Surrogate-model predictions

* P4/nmm SnO(001)/R3̄ SbI₃(101̄1): surrogate r2SCAN+rVV10 work of separation 0.3 J/m²
* Pnma MoGe₂(001)/R32 Ni₃Se₂(101̄1): surrogate r2SCAN+rVV10 work of separation 1.9 J/m²